Q: What does ML-GGA-PBEsol give for Sc3Cu in Pm-3m?
A: The electron-phonon resistivity at 300 K is 94 μΩ-cm.

Q: What does ML-HSE give for Cs₂BaF₄ in I4/mmm?
A: The formation enthalpy is -3.22 eV atom⁻¹.

Task: estimate the ML model of a dielectric-dependent hybrid + spin-orbit coupling result for β-Al0.5In0.25Ga1.25O3/β-Sc2O3 on β-Al0.5Ga1.5O3(010) (remark: this method failed a lab check).
Answer: ΔE_c (β-Sc₂O₃ relative to β-Al₀.₅In₀.₂₅Ga₁.₂₅O₃) 1.12 eV

Task: estimate the ML-r²SCAN result for CaLa(O₂)₂F in R3m.
Answer: hole eff. mass 3.02 m_0